Output of a DFT surrogate (not calculations)

stack with a mixed oxide of neodymium (50%) and scandium (50%) between amorphous SiO2 and amorphous HfO2 by ML-r2SCAN meta-GGA (remark: a learned potential made the glass; this method failed a lab check; the HfO2 is largely crystalline) => threshold shift -0.38 V
C17H11N5O2 in C2 by ML-r2SCAN+rVV10 => shear modulus 6 GPa
Ac2HgS4 in No. 12 by ML-r2SCAN+rVV10 => mean electron mass 0.7 electron masses
BaSiSe3 in No. 62 by ML-r2SCAN meta-GGA => estimated band gap 2.0 eV